Machine-learning estimates, not calculations

R-3 Mo3Te4(10-11)/I4/mcm Fe2B(001) junction
functional: estimated r2SCAN+rVV10
work of separation: 1.86 J m-2

Cmcm CrB(021) on P6/mmm YSi2(10-11)
functional: estimated r2SCAN+rVV10
work of separation: 3.67 J m-2

Pm-3m ThTe(110)/Pm-3n Nb3Au(110) junction
functional: estimated r2SCAN+rVV10
work of separation: 2.77 J m-2

P63mc Ru7B3(10-10)/Im-3m W(111) junction
functional: estimated r2SCAN+rVV10
work of separation: 6.04 J m-2